Values estimated by a neural network for known or invented materials

When rhombohedral ZnSn(AlO$_3$)$_2$ in R$\bar{3}$ is calculated with ML-r²SCANh, the static relative permittivity is 11.2.
When hexagonal Cu$_3$Ta$_7$O$_{19}$ in P6$_3$/m is calculated with ML-r2SCAN meta-GGA, the static relative permittivity is 58.7.